Estimated by a model fitted to DFT

Within ML-estimated HSE06, one P atom in place of a host Hf atom next to the Y-on-Hf substitution in baddeleyite-type HfO2 is found to have a stabilization energy of the pair in P_Hf(+1) + Y_Hf(+1) → P_Hf–Y_Hf(+2) of 0.7 eV.
Within ML-estimated r2SCAN, nickel migration by the vacancy mechanism in SiC (F-43m) (3C, on C's site, paired with a vacancy of C, charge 0) is found to have a diffusion barrier of 5.04 eV.
Within estimated HSE06, the C_O-P_Al pair in θ-Al2O3 (C2/m) is found to have a neutral complex dissociation energy of 4.33 eV.